# Approximate values from a learned model for real and hypothetical materials

Calculations on the O–Zn antisite pair in Mg₁₅ZnO₁₆ in P4/mmm, no. 123 (charge: 0) with ML-r²SCAN yield an energy to exchange two nearby atoms of 9.96 eV.

Calculations on a Se atom occupying a P lattice site in SrCa₄P₈ in C2/m, no. 12 with ML-HSE06 (remark: further charges may be stable) yield a transition level above valence band (+1/0) of 1.39 eV.

Calculations on amorphous Te₅₇Si₄₃ with ML-r2SCAN+rVV10 (remark: a learned potential made the glass) yield a formation energy of 0.05 eV/atom.

Calculations on As in the Pd matrix (T = 550 K) with ML-r²SCAN yield a free energy of segregation to grain boundaries of -0.67 eV.

With ML-r2SCAN+rVV10, we obtain for LiCa₂FeCo₂F₁₇ in P2₁, no. 4 an estimated band gap of 0.73 eV.

With ML-r²SCAN, we obtain for CeYPaO₆ in P1̄, no. 2 a mean electron mass of 20.3 m_e.

With an ML model of a dielectric-dependent hybrid + spin-orbit coupling, we obtain for the PbSn₀.₇₅Ti₀.₂₅O₃/Ba₀.₅Pb₀.₅TiO₃ interface, (001) orientation, at the in-plane lattice constant of Ba₀.₅Pb₀.₅TiO₃ (remark: this method failed a lab check) an electron barrier from the first layer into the second of -0.57 eV.

With ML-r2SCAN with hybrid band edges, we obtain for amorphous Ta₀.₇Y₀.₃O₂.₂ on a ML MoS₂ substrate (remark: a learned potential made the glass; this method failed a lab check) an electron barrier of 1.67 eV.

Calculations on Ge₃O₄F₄ in C2/c, no. 15 with an ML model of an optimally tuned hybrid with spin-orbit coupling yield an estimated band gap of 6.74 eV.

Calculations on crystalline IrW deposited on amorphous HfO₂, with 2 interfacial O atoms per nm² with ML-r²SCAN (remark: a learned potential made the glass) yield a unrelaxed work of separation of 2.91 J/m².

Calculations on Ce₂Pu₂Ni₄SbO₁₅ in P1, no. 1 with ML-r2SCAN+U yield an estimated band gap of 0.82 eV.

With ML-r2SCAN+rVV10 with HSE06 band edges, we obtain for Ge (111) (Fd3̄m) covered by K₂PtCl₄ (001) (P4/mmm) a valence offset (film less substrate) of -1.04 eV.

Calculations on the ZnS₀.₁₈₇₅Se₀.₈₁₂₅/Cd₀.₁₂₅Mg₀.₈₇₅S interface, (001) orientation, at the in-plane lattice constant of Si with ML-HSE06 + spin-orbit coupling (remark: this method failed a lab check) yield an electron barrier from the first layer into the second of 0.24 eV.

Calculations on Sn(SeO3)2 in P21/c with ML-HSE06 yield an electronic permittivity of 3.22.

Calculations on amorphous In₄₈S₂₉Se₂₃ with ML-r2SCAN+rVV10 (remark: a learned potential made the glass) yield a Young's modulus of 41.5 GPa.

Calculations on amorphous SiO₂-TiO₂-Nb₂O₅ (44 mol% TiO₂ and 4.7 mol% Nb₂O₅, balance SiO₂) with ML-r²SCAN (remark: a learned potential made the glass) yield a static dielectric constant of 9.6.